Re: ML-estimated energy gap of Os$_{0.27}$Ru$_{0.73}$AsS
It's 0.98 eV.

Re: ML-estimated energy gap of K₀.₀₄Rb₀.₉₆PrS₂
It's 4.31 eV.

Re: ML-estimated energy gap of NaCe$_{0.3}$Nd$_{0.7}$Se$_2$
It's 1.82 eV.

Re: ML-estimated energy gap of CaOs$_2$Cl$_{10}$
It's 0.07 eV.

Re: ML-estimated energy gap of InH$_6$S$_6$C$_4$
It's 2.57 eV.

Re: ML-estimated energy gap of Cs$_3$Zr$_{6.44}$V$_{0.56}$BCl$_{20}$
It's 0.25 eV.

Re: ML-estimated energy gap of ZnCl$_2$O$_4$
It's 3.96 eV.

Re: ML-estimated energy gap of Na$_3$ZnSbS$_4$
It's 2.01 eV.